ML-r2SCAN meta-GGA predicts that LaAl3NiAs2Ir3 in P4/nmm has an optical reflectivity R at 633 nm of 48.2 %.

ML-r2SCAN meta-GGA predicts that the In-Au-Zn compound In2Au6Zn in C2/m has an optical reflectivity R at 633 nm of 77.5 %.

ML-r2SCAN meta-GGA gives the Fe-Pt-Ni-Ga compound FePtNiGa in F-43m an optical reflectivity R at 633 nm of 49.2 %.

ML-r2SCAN meta-GGA predicts that the Cu-In-Al compound Cu6InAl in Pmm2 has an optical reflectivity R at 633 nm of 88.5 %.

ML-r2SCAN meta-GGA predicts that the Y-Ag-Zn compound Y2Ag2Zn15 in R-3m has an optical reflectivity R at 633 nm of 56.9 %.

ML-r2SCAN+rVV10 predicts that the Ir-Pt-In compound Ir3PtIn8 in R-3 has an optical reflectivity R at 633 nm of 50.6 %.

ML-r2SCAN meta-GGA predicts that I2In3Ge2 in C2/m has an optical reflectivity R at 633 nm of 45.0 %.

ML-r2SCAN meta-GGA predicts that CoHf2 in Fmmm has an optical reflectivity R at 633 nm of 56.4 %.

ML-r2SCAN meta-GGA gives the Ga-Os-Pd compound Ga6OsPd in P4/mmm an optical reflectivity R at 633 nm of 53.0 %.

ML-r2SCAN meta-GGA predicts that the Gd-V-Pd-Ru compound Gd3V2PdRu in R-3m has an optical reflectivity R at 633 nm of 55.8 %.

ML-r2SCAN meta-GGA predicts that Mg2TiIn3 in Pmm2 has an optical reflectivity R at 633 nm of 62.4 %.

ML-r2SCAN meta-GGA predicts that the scandium silicide Sc3Si in Pm-3n has an optical reflectivity R at 633 nm of 54.9 %.